Properties predicted by machine learning for real and hypothetical materials

According to ML-r2SCAN, the (101) surface of Zr2AlZn2In7 (space group I4/mmm) has a work function of 4.16 eV.
At the ML-GW (G₀W₀@HSE06) level, HfF3 (space group #65) shows a predicted band gap of 3.21 eV.
At the ML-r2SCAN level, Rh4CuZn5 (space group #123) shows a shear modulus of 76 GPa.
According to ML-r2SCAN, Ni2OsIr (space group #119) has a plasma frequency of 5.12 eV.
At the ML-HSE06 + spin-orbit coupling level, an InAs1−xPx (x = 0.9375)/In0.3125Al0.6875As0.875P0.125 heterostructure, coherently strained to (110)-oriented In0.125Ga0.875P (remark: this method failed a lab check) shows an electron barrier from the first layer into the second of 0.18 eV.
At the ML-r²SCAN on a learned potential's paths level, migration of the Al vacancy in NbAl3 (space group #139) (path: the easiest) shows a migration barrier of 1.19 eV.
At the ML-r2SCAN level, LiCe2Th6Bi2IrO22 (space group #14) shows a mean electron mass of 24.9 m_e.
At the ML-r²SCAN+rVV10 level, the (110) surface of K2Mg2SbAs (space group P4mm) shows an ionization energy of 3.04 eV.
According to ML-r²SCAN+U, LiNiBO3 (space group C2/c) has an energy of formation of -2.10 eV/atom.
At the ML-r²SCAN+rVV10 with HSE06 band edges level, the Ti2CCl2–single-layer GaTe interface (remark: this method failed a lab check) shows an electron barrier of 1.13 eV.
According to ML-r2SCAN, La9Al6Zn8Cu4 (space group #146) has a shear modulus of 28.1 GPa.
At the ML-r²SCAN+rVV10 level, RbAgGe2As2Se2 (space group C2) shows a shear modulus of 13.4 GPa.
According to ML-r²SCAN+rVV10, trigonal La2O2S(0001)/cubic TiPtSn(110) (remark: this method failed a lab check) has a work of separation of 1.58 J/m².
According to ML-r2SCAN, the HfTa–a-HfSiO4 interface (remark: a learned potential made the glass; this method failed a lab check) has an effective work function of 3.97 eV.
According to ML-r2SCAN, Ca2Pd6C(3 3 1) surface (space group #225) has a work function of 3.76 eV.
According to ML-r²SCAN+rVV10, Te19H13NO (space group #2) has a mean electron mass of 0.56 m_e.